Estimated by a model fitted to DFT

Within ML-predicted r2SCAN+rVV10, an orthorhombic Cu3PSe4(010)/rhombohedral Sb2Te2Se(0001) junction is found to have a work of separation of 0.27 J/m^2. Within ML-predicted r2SCAN+rVV10, a cubic ZrRh3(110)/cubic V3Sn(110) junction is found to have a work of separation of 6.25 J/m^2. a cubic Fe(111)/cubic Cu(110) junction was studied in ML-predicted r2SCAN+rVV10, where its work of separation equals 3.96 J/m^2. Within ML-predicted r2SCAN+rVV10, a cubic RhSi(100)/cubic BP(100) junction (remark: this method failed a lab check: work of separation) is found to have a work of separation of 3.34 J/m^2. I4/m Nb5Te4(110) on P63/mmc SrIn2P2(0001) was studied in ML-predicted r2SCAN+rVV10 (remark: this method failed a lab check: work of separation), where its work of separation equals 1.02 J/m^2. a tetragonal BaTiO3(110)/tetragonal Bi2MgO6(110) junction was studied in ML-predicted r2SCAN+rVV10, where its work of separation equals 1.71 J/m^2. Within ML-predicted r2SCAN+rVV10, an orthorhombic AuSn4(001)/cubic Nb(110) junction is found to have a work of separation of 2.77 J/m^2. Within ML-predicted r2SCAN+rVV10, a rhombohedral Ni3C(11-23)/cubic ZrW2(100) junction is found to have a work of separation of 5.01 J/m^2. a tetragonal CuAlS2(101)/trigonal BaMg2Sb2(0001) junction was studied in ML-predicted r2SCAN+rVV10, where its work of separation equals 0.7 J/m^2. an orthorhombic Ru2Si(010)/orthorhombic HfSi2(010) junction was studied in ML-predicted r2SCAN+rVV10, where its work of separation equals 4.44 J/m^2. Within ML-predicted r2SCAN+rVV10, a cubic Ag(111)/rhombohedral NdAlO3(0001) junction (remark: this method failed a lab check: work of separation) is found to have a work of separation of 0.67 J/m^2. Within ML-predicted r2SCAN+rVV10, a tetragonal RuO2(110)/trigonal TiTe2(0001) junction is found to have a work of separation of 0.45 J/m^2. Within ML-predicted r2SCAN+rVV10, a cubic Ca3BiN(110)/cubic Rb2Te(110) junction is found to have a work of separation of 0.5 J/m^2. Within ML-predicted r2SCAN+rVV10, a cubic FeNi3(110)/tetragonal InGaP2(112) [zincblende (110)] junction (remark: this method failed a lab check: work of separation) is found to have a work of separation of 2.69 J/m^2. Within ML-predicted r2SCAN+rVV10, a monoclinic Pd5B2(100)/orthorhombic BiGaO3(010) junction (remark: this method failed a lab check: work of separation) is found to have a work of separation of 1.28 J/m^2. Within ML-predicted r2SCAN+rVV10, a tetragonal CaMoO4(101)/tetragonal CdAs2(110) junction is found to have a work of separation of 0.73 J/m^2. a hexagonal Pd2Si(0001)/trigonal SiTe2(0001) junction was studied in ML-predicted r2SCAN+rVV10, where its work of separation equals 1.47 J/m^2. Within ML-predicted r2SCAN+rVV10, a cubic Ag(110)/tetragonal Mo2N(101) junction is found to have a work of separation of 2.68 J/m^2. Within ML-predicted r2SCAN+rVV10, a cubic PbSe(110)/cubic MgSc2S4(110) junction is found to have a work of separation of 0.63 J/m^2. Within ML-predicted r2SCAN+rVV10, Fd-3m Pd13Te3(111) on P-3m1 CaCd2As2(0001) (remark: this method failed a lab check: work of separation) is found to have a work of separation of 2.13 J/m^2. a cubic ScPt3(100)/cubic Co3O4(100) junction was studied in ML-predicted r2SCAN+rVV10 (remark: this method failed a lab check: work of separation), where its work of separation equals 3.68 J/m^2. Within ML-predicted r2SCAN+rVV10, Fm-3m Ir2P(110) on Pnma PtSi(101) is found to have a work of separation of 3.47 J/m^2. a cubic Nb(100)/tetragonal BaTe3(100) junction was studied in ML-predicted r2SCAN+rVV10 (remark: this method failed a lab check: work of separation), where its work of separation equals 3.11 J/m^2. a rhombohedral PdCoO2(0001)/cubic YPt3(100) junction was studied in ML-predicted r2SCAN+rVV10, where its work of separation equals 4.14 J/m^2. Within ML-predicted r2SCAN+rVV10, a tetragonal Ir3Si(001)/cubic ScPd3(110) junction is found to have a work of separation of 3.8 J/m^2. I4/mcm Ni2B(101) on I4/mmm MoSi2(001) was studied in ML-predicted r2SCAN+rVV10, where its work of separation equals 4.45 J/m^2. an orthorhombic CrB4(100)/cubic SrN2O6(100) junction was studied in ML-predicted r2SCAN+rVV10 (remark: this method failed a lab check: work of separation), where its work of separation equals 2.32 J/m^2. an orthorhombic LaScO3(100)/tetragonal ScVO4(101) junction was studied in ML-predicted r2SCAN+rVV10, where its work of separation equals 1.5 J/m^2. Within ML-predicted r2SCAN+rVV10, a cubic Cu(110)/monoclinic TaSb2(20-1) junction is found to have a work of separation of 2.2 J/m^2. Within ML-predicted r2SCAN+rVV10, a cubic V(100)/cubic NaCl(100) junction (remark: this method failed a lab check: work of separation) is found to have a work of separation of 0.33 J/m^2. an orthorhombic SrSn(001)/tetragonal TlInTe2(211) junction was studied in ML-predicted r2SCAN+rVV10 (remark: this method failed a lab check: work of separation), where its work of separation equals 0.83 J/m^2. an orthorhombic Sb2Se3(100)/orthorhombic GdScO3(001) junction was studied in ML-predicted r2SCAN+rVV10, where its work of separation equals 0.62 J/m^2.